Machine-learning estimates for real and hypothetical materials

formula; symmetry; case; theory; remark; result
Y3Os gate electrode on a-ZrO2; -; -; ML-r2SCAN meta-GGA; "a learned potential made the glass; this method failed a lab check"; effective workfunction Φ_eff 3.6 eV
tetragonal CdMgS5Zn3; I-4m2, #119; -; ML-r2SCAN meta-GGA; -; formation energy from the elements -1.1 eV per atom
GaAs (100) covered by cubic CuI (100); -; -; ML-r2SCAN+rVV10; this method failed a lab check; work of separation 1.5 J m-2
tetragonal Hf2Mo15V12Y; P4/mmm, #123; -; ML-r2SCAN meta-GGA; -; G 51 GPa
a-Sr–Si–Y–O–N (21.4 at.% Sr, 19.2 at.% Si, 4 at.% Y, 34.9 at.% O and 20.5 at.% N); -; -; an ML model of a learned potential; -; mass density 3.9 g/cc
CaGe2/α-Ga2O3 (0001); -; -; ML-r2SCAN with HSE06 band edges; this method failed a lab check; Schottky barrier Φn 0.4 eV
trigonal Sb3Sc7Te6; P-31m, #162; -; ML-r2SCAN+rVV10; -; predicted bandgap 0.0 eV
Ba5Ga2Ge; I4/mcm; (100) surface; ML-r2SCAN meta-GGA; -; workfunction 2.2 eV
monoclinic As6Ba3Ce2Zr; C2/m, #12; -; ML-r2SCAN+rVV10; -; hole effective mass 0.9 m_e
tetragonal Ag2MgS4Sn; I-4, #82; O substitutional on S; ML-r2SCAN with HSE06 band edges; further charges may be stable; charge-state transition level (0/1-) referenced to the VBM 2.1 eV
orthorhombic NaO4SnTl; Pnma, #62; -; ML-r2SCAN meta-GGA; -; total (electronic + ionic) dielectric constant 13
solid solution of oxygen in molybdenum at a temperature of 400 K; -; -; ML-r2SCAN meta-GGA; -; grain-boundary segregation free energy ΔG_seg -2.7 eV
triclinic BrMoNdO4; P-1, #2; Mg substitutional on Nd; ML-HSE06 hybrid DFT; "further charges may be stable; 4f levels left out"; charge-state transition level (1+/0) referenced to the VBM 0.5 eV
a-Ca–Si–Al–B–O (13.3 at.% Ca, 12.1 at.% Si, 10.1 at.% Al, 4.8 at.% B and 59.8 at.% O); -; -; ML-r2SCAN+rVV10; a learned potential made the glass; mass density 2.7 g/cc
Cr on Ga2AsSb(110); -; -; ML-r2SCAN meta-GGA; -; interface energy per unit area 1.5 J m-2
hexagonal As2RhSc2 (20-23) surface; P6_3/mmc, #194; -; ML-RPBE; -; E_ads(H) from RPBE -0.5 eV
amorphous Zr52Sr39Al9 oxide; -; -; ML-r2SCAN+rVV10; a learned potential made the glass; mass density 4.8 g/cc
rhombohedral As2K8Te; R-3m, #166; interstitial H atom; an ML model of the study of a defect (r2SCAN+rVV10, against HSE06's band edges); further charges may be stable; ΔEf of the defect at midgap under optimal growth conditions for its formation 0.6 eV
PbTi0.75Hf0.25O3/Sr0.5Pb0.5Hf0.25Ti0.75O3 heterostructure, pseudomorphic on SrTiO3(001); -; -; an ML model of a dielectric-dependent hybrid + spin-orbit coupling; this method failed a lab check; conduction band offset ΔEc (positive if lower in PbHf0.25Ti0.75O3) 0.1 eV
monoclinic NNb3Si3W2 (021) surface; C2/m, #12; -; ML-r2SCAN+rVV10; -; workfunction 4.3 eV
monoclinic Hf2N3Tl; P2_1/m, #11; -; ML-r2SCAN meta-GGA; -; isotope-pure κph at T = 300 K, averaged over directions (BTE, r2SCAN) 5 W m-1 K-1
a-SiB:H (12 at.% Si, 76 at.% B and 12 at.% H, ρ = 2.146 g/cm³); -; -; ML-r2SCAN+rVV10; a learned potential made the glass; Young's modulus E 208 GPa
SrCrTeO3; P-3; -; ML-r2SCAN meta-GGA; -; hole effective mass 2.1 m_e
Mg3V gate electrode on a-SiO2; -; -; ML-r2SCAN meta-GGA; "a learned potential made the glass; this method failed a lab check"; effective workfunction Φ_eff 3.4 eV